Machine-learning estimates for materials that may not exist (not first-principles results):

Y2In5 in C2/c by ML-r2SCAN → predicted energy gap 0.0 eV
1L-BiOI in contact with Zn (0001) by ML-r2SCAN+rVV10 with HSE06 band edges (remark: this method failed a lab check) → n-type barrier height -0.3 eV
(110)-oriented AgMgInTe3 surface in I-42d by ML-r2SCAN → valence band maximum below the vacuum level 5.6 eV
(010)-oriented KCsWSb2 surface in Cmcm by ML-r2SCAN+rVV10 → valence band maximum below the vacuum level 2.3 eV
FrPb2F5 in I4/mmm, (001) surface, from the bulk band edges by ML-r2SCAN → valence band maximum below the vacuum level 5.1 eV
Mn8Al in I4/mmm by ML-PBEsol → ρ(300 K) 67 micro-ohm cm
EuZnIn3 in I4mm, (110) surface by ML-r2SCAN → vacuum work function 3.8 eV
SiGe3/Hf0.9In0.1O1.95 interface by ML-r2SCAN with hybrid band edges (remark: a learned potential made the glass; this method failed a lab check) → conduction band offset ΔE_c (positive if lower in the semiconductor) 2.0 eV
CaGeP2 in Pbca, phosphorus self-interstitial, Δμ at the growth limit of lowest defect ΔH_f by ML-r2SCAN with HSE06 band edges (remark: further charges may be stable) → energy of defect formation with the Fermi level at the gap centre 1.5 eV
Ba3Rh2Zn7 in I4/mmm by ML-r2SCAN → rigidity modulus 17 GPa
Ba3Ir2O7 in I4/mmm by ML-r2SCAN → bulk modulus 143 GPa
LiZn2YS4 in Pmn2_1 by ML-r2SCAN+rVV10 → predicted energy gap 3.0 eV